## Sn₄MnFe in C2/m
ML-r2SCAN results
plasma energy ħω_p: 3.48 eV

## a-Ge–Sb–Te (18 at.% Ge, 51 at.% Sb and 31 at.% Te)
ML-r2SCAN with HSE06's shift results
remark: a learned potential made the glass; this method failed a lab check
estimated optical band gap E_g from the Tauc plot: 0.27 eV